ML-PBEsol with spin–orbit coupling predicts that Os2TiAl [Fm-3m] has a resistivity at 300 K of 16 μΩ cm.
ML-DFT-r2SCAN predicts that Ir3Pd8V9Zn4 [P-42_1m, #113] has a shear modulus of 72 GPa.
ML-r²SCAN+rVV10 with HSE06 band edges predicts that a Sn substitutional on Bi (Sn_Bi) in dibismuth triselenide [Pnma, #62] (remark: further charges may be stable) has a transition level above valence band (+1/0) of 0.7 eV.
ML-r²SCAN+rVV10 gives amorphous Ti–B–O–N (20.3 at.% Ti, 18.7 at.% B, 45.8 at.% O and 15.3 at.% N) (remark: a learned potential made the glass) a density of 3.2 g/cm³.
ML-DFT-r2SCAN gives SbZr3 [Pm-3m, #221] a bulk modulus of 110 GPa.
ML-DFT-r2SCAN predicts that amorphous FeNbB (atomic ratio Fe:Nb:B = 78:6:16) (remark: a learned potential made the glass; the modulus is about 15% above a fully relaxed glass's) has a Young's modulus of 163 GPa.
ML-r²SCAN on a learned potential's paths gives Ir_i diffusion in IrSnTm [P-62m, #189] (path: the easiest) a migration barrier of 0.7 eV.
ML-r²SCAN+rVV10 predicts that ClIn2Te [C2/m, #12] has a plasma frequency of 3.1 eV.